# Output of a DFT surrogate for materials that may not exist (not simulated directly)

[ML-r2SCAN+rVV10] YSiS₃ [#148]: ΔH_f = -1.48 eV/atom
[ML-r2SCAN+rVV10] SrAg₂SiSe₄ [#121]: ΔH_f = -0.86 eV/atom